SrTe2Pd12Se4F2 [P42/mnm, tetragonal] was studied in ML-r2SCAN, where its shear elastic modulus equals 24.8 GPa. amorphous Y0.9Zn0.1O1.45 on Si was studied in ML-r2SCAN with hybrid band edges (remark: a learned potential made the glass; this method failed a lab check), where its conduction band offset (Y0.9Zn0.1O1.45 relative to Si) equals 1.48 eV. PtSn on Si(001), with segregated Ga was studied in ML-r2SCAN, where its γ_int equals 0.51 J/m². Within an ML model of the study of adsorption in HSE06 (starting from r2SCAN's structures), the (21-1) surface plane of Hf2MoO7 [P-1, triclinic] is found to have a H adsorption energy (HSE06) of -0.79 eV. Within ML-r2SCAN, crystalline Ti3AlN4 in contact with amorphous Al2O3 (remark: a learned potential made the glass; this method failed a lab check) is found to have a gate electrode EWF of 3.26 eV. Within ML-r2SCAN+U, the (100) surface plane of La2CdSe4 [P42/ncm, tetragonal] is found to have an E_vac − E_VBM of 5.87 eV. The (31-2) surface plane of Sr7Y6SF30 [Cm, monoclinic] (from the bulk band edges) was studied in ML-r2SCAN, where its E_vac − E_VBM equals 6.18 eV. Within ML-RPBE, the (01-11) surface plane of KBiSi2O4 [P-3m1, trigonal] is found to have an adsorption energy of atomic sulfur at the GGA-RPBE level of -0.61 eV. Within ML-r2SCAN and HSE06, ScCl3 [P-31m, trigonal] is found to have an electronic dielectric constant of 3.12. the KTa0.25Nb0.75O3/Sr0.5Pb0.5Zr0.25Sn0.75O3 interface, strained to LaScO3 (001) was studied in an ML model of a dielectric-dependent hybrid + SOC (remark: this method failed a lab check), where its conduction-band offset (Sr0.5Pb0.5Zr0.25Sn0.75O3 minus KTa0.25Nb0.75O3) equals 1.76 eV. The B(Si) defect in MgSiP2 [Pna21, orthorhombic] (at the allowed chemical potentials that minimize its formation energy) was studied in ML-r2SCAN with HSE06 band edges (remark: further charges may be stable), where its defect formation energy with EF halfway between the VBM and CBM equals 1.27 eV. The (010) surface of Sr3Si2O7 [P21/c] (from the bulk band edges) was studied in ML-r2SCAN, where its E_vac − E_VBM equals 4.55 eV. Within ML-r2SCAN+rVV10 with HSE06 band edges, hexagonal La(0001)/tetragonal Ba2PbO4(112) (remark: this method failed a lab check) is found to have a Schottky barrier to the conduction band of -0.47 eV. Within ML-PBEsol, LaVP3 [P63/mmc, hexagonal] is found to have an E_f of -0.97 eV atom⁻¹. Within ML-r2SCAN, the Ga–Fe exchange defect in Fe3Ga [Pm-3n, cubic] (charge: 0) is found to have an E_f (close antisite pair) of 0.91 eV. Within ML-r2SCAN+U, ZnGaTi(PO4)3 [R3c, rhombohedral] is found to have an effective mass of holes of 2.57 mₑ. Within ML-r2SCAN+rVV10, the RuS2 homobilayer with 3R stacking (remark: this method failed a lab check) is found to have an interlayer separation energy of 0.445 J/m². Within ML-optB86b-vdW, Hf6Ti6Mn2FeTe14 [P1, triclinic] is found to have a predicted band-gap energy of 0.00 eV. Within ML-RPBE, the (010) surface of HfCa3N2 [Amm2] is found to have an adsorption energy of OH calculated with the RPBE functional of -2.51 eV. The (001) surface of La5Sn2C2 [Pbam] was studied in ML-r2SCAN, where its E_vac − EF equals 2.45 eV. Within ML-r2SCAN, FrAl5Co2Sn3S11 [P-1] (temperature: 300) is found to have an isotopically pure average lattice thermal conductivity at room temperature (r2SCAN, BTE) of 1.60 W m-1 K-1. Within ML-PBEsol, the (100) surface plane of Ca2Cu4Si3P [P4mm, tetragonal] is found to have a specific surface energy of 1.29 J/m². Within ML-r2SCAN, Zr3RuB4 [Pmmm, orthorhombic] (remark: without LO-TO splitting) is found to have a highest optical phonon frequency at Γ of 726 cm-1. Within ML-r2SCAN, non-crystalline Ti24.5Sr13.2O62.3 (remark: a learned potential made the glass) is found to have a dielectric constant κ (static) of 19.9.